Compound, Symmetry, Case, Theory, Remark, Result
body-centered cubic Nb, -, dilute solid solution of germanium, ML-DFT (r2SCAN), -, heat of solution with respect to the pure elemental solute -1.02 eV
cubic Zr2HfSe2S4, #223, evaluated at temperature T = 300 K, ML-DFT (r2SCAN), -, isotope-pure lattice thermal conductivity (LTC) 4.7 W/m·K
InP/Zn0.5625Mg0.4375S0.4375Te0.5625 heterojunction on In0.75Ga0.25As(001), -, -, ML-HSE06 + SOC, this method failed a lab check, conduction band step from InP to Zn0.5625Mg0.4375S0.4375Te0.5625 0.82 eV
crystalline Mo3Ru deposited on a-Al2O3, -, -, ML-DFT (r2SCAN), a learned potential made the glass, unrelaxed W_ad 2.31 J/m2
TiSe2/single-layer Bi2Se3 contact, -, -, ML-r²SCAN+rVV10 with HSE06 band edges, this method failed a lab check, n-type SBH 0.00 eV
monoclinic ordered Mg0.25Hg0.75S, #6, -, ML-hybrid DFT (HSE06), -, estimated E_g 1.29 eV
orthorhombic Co14VN8, #71, -, ML-hybrid DFT (HSE06), -, estimated E_g 0.00 eV
tetragonal CuMnZr, #129, -, ML-DFT (r2SCAN), -, K_0 106 GPa
triclinic TiCrCuO4, #2, -, ML-r²SCAN+U, -, estimated E_g 1.25 eV
SrZrO3/SrSnO3 heterojunction on Ba0.5Sr0.5Sn0.25Ti0.75O3(001), -, -, an ML model of a dielectric-dependent hybrid + SOC, this method failed a lab check, conduction band step from SrZrO3 to SrSnO3 -1.68 eV
glassy Se73Ga22La5, -, -, ML-DFT (r2SCAN), a learned potential made the glass, total dielectric constant (electronic + ionic) 12.8
In0.25Ga0.75As0.6875Sb0.3125/Al0.5625Ga0.4375As0.6875P0.3125 heterojunction on In0.375Al0.625As(001), -, -, ML-HSE06 + SOC, this method failed a lab check, conduction band step from In0.25Ga0.75As0.6875Sb0.3125 to Al0.5625Ga0.4375As0.6875P0.3125 0.35 eV
triclinic ordered Hf0.875Zr0.125O2, #2, Al_{Hf}, ML-r²SCAN with HSE06 band edges, further charges may be stable, charge-state transition level (0/−1) referenced to the VBM 1.04 eV
trigonal W2AlRbO8, #164, -, ML-DFT (r2SCAN), -, high-frequency dielectric constant ε_∞ (r2SCAN) 2.74
Pb(SF)Cl, P3m1, -, ML-r²SCAN+rVV10, -, estimated E_g 2.44 eV
In0.25Al0.75As0.4375P0.5625/ZnSe heterojunction on Zn0.3125Mg0.6875S(001), -, -, ML-HSE06 + SOC, this method failed a lab check, conduction band step from In0.25Al0.75As0.4375P0.5625 to ZnSe 0.04 eV
tetragonal SnBeSb2 (110) surface, #122, -, ML-DFT (r2SCAN), -, O adsorption energy (r2SCAN) -0.56 eV
TiIr3(100) (Pm-3m) on K2Te(111) (Fm-3m), -, -, ML-r²SCAN+rVV10, this method failed a lab check, work of separation 0.97 J/m2
Zn4BeO5, R-3m, "Zn migration by the vacancy mechanism, charge: 3, path: the easiest", ML-r²SCAN on a learned potential's paths, -, E_m 0.58 eV
trigonal S7O26As2, #150, -, ML-r²SCAN+U, without LO-TO splitting, highest Γ-point phonon frequency 1457 cm-1
tetragonal GaRu4Sc5, #123, -, ML-DFT (r2SCAN), -, G 58 GPa
non-crystalline Co77Ca16Ti7, -, -, ML-DFT (r2SCAN), a learned potential made the glass, E_form 0.10 eV per atom
Cu2SbIn, Pnma, -, ML-DFT-LDA, -, estimated E_g 0.00 eV
In0.375Ga0.625As0.6875Sb0.3125/In0.3125Al0.6875As0.875P0.125 heterojunction on InP(001), -, -, ML-HSE06 + SOC, this method failed a lab check, valence band step from In0.3125Al0.6875As0.875P0.125 to In0.375Ga0.625As0.6875Sb0.3125 0.69 eV
In0.0625Al0.5Ga0.4375N/ZnO on In0.125Ga0.875N(0001), -, -, ML-HSE06 + SOC, this method failed a lab check, conduction band step from In0.0625Al0.5Ga0.4375N to ZnO -0.74 eV
amorphous Si76B24 oxynitride with 63% N, -, -, ML-DFT (r2SCAN), a learned potential made the glass, total dielectric constant (electronic + ionic) 6.26
tetragonal Be7Zn2S8 (113) surface, #115, -, ML-DFT (r2SCAN), -, surface energy γ 0.70 J/m2
monolayer WSSe (S side down) on TiS2, -, -, ML-r²SCAN+rVV10 with HSE06 band edges, this method failed a lab check, n-type SBH 1.69 eV
rhombohedral Al2YCON, #160, -, ML-DFT (r2SCAN), -, G 119 GPa
cubic NbTiLaKO6 (311) surface, #216, -, ML-DFT (r2SCAN), -, surface energy γ 1.28 J/m2
LaYO3(100) (Pnma) on BaTiO3(110) (P4mm), -, -, ML-r²SCAN+rVV10, this method failed a lab check, work of separation 2.64 J/m2
CsLiTiF6, P21/c, -, ML-DFT (r2SCAN), -, formation enthalpy -3.56 eV per atom